Properties predicted by machine learning for materials that may not exist

[ML-r2SCAN+rVV10 with HSE06 band edges] RuGe(110) (P213)/CdTe(110) (F-43m) interface: conduction band offset (film relative to the substrate) = 0.22 eV
[ML-r2SCAN+rVV10 with HSE06 band edges] BaZnF4(010) (Cmc21)/Sr2SnO4(010) (Imma) [spinel (110)] interface: conduction band offset (film relative to the substrate) = 0.41 eV
[ML-r2SCAN+rVV10 with HSE06 band edges] Ar(111) (Fm-3m)/CaH2(100) (Pnma) interface: conduction band offset (film relative to the substrate) = 1.04 eV
[ML-r2SCAN+rVV10 with HSE06 band edges] C2/m In2Si2O7(110) on Fd-3m Ge(110): conduction band offset (film relative to the substrate) = 0.06 eV
[ML-r2SCAN+rVV10 with HSE06 band edges] Pm-3m BaSnO3(110) on Pm-3m SrTiO3(100), fit 2: conduction band offset (film relative to the substrate) = -1.25 eV
[ML-r2SCAN+rVV10 with HSE06 band edges] CdS(11-20) (P63mc)/Sr2TiO4(110) (I4/mmm) interface: conduction band offset (film relative to the substrate) = -0.39 eV
[ML-r2SCAN+rVV10 with HSE06 band edges] ScAuSn(110) (F-43m)/Y6WO12(11-20) (R-3) interface, fit 4: conduction band offset (film relative to the substrate) = -0.54 eV
[ML-r2SCAN+rVV10 with HSE06 band edges] SnO2(100) (P42/mnm)/KSmS2(10-14) (R-3m) interface (remark: 4f levels left out): conduction band offset (film relative to the substrate) = -2.46 eV
[ML-r2SCAN+rVV10 with HSE06 band edges] AgInS2(110) (I-42d)/Xe(111) (Fm-3m) interface: conduction band offset (film relative to the substrate) = -3.67 eV
[ML-r2SCAN+rVV10 with HSE06 band edges] Fm-3m K2Te(110) on I4/mmm Tb2O2Te(102) (remark: 4f levels left out): conduction band offset (film relative to the substrate) = 0.12 eV
[ML-r2SCAN+rVV10 with HSE06 band edges] Fd-3m La2Hf2O7(110) on Pnma YCuS2(001), fit 2: conduction band offset (film relative to the substrate) = 1.65 eV
[ML-r2SCAN+rVV10 with HSE06 band edges] P2O5(100) (Pnma)/PbSe(100) (Fm-3m) interface: conduction band offset (film relative to the substrate) = 0.70 eV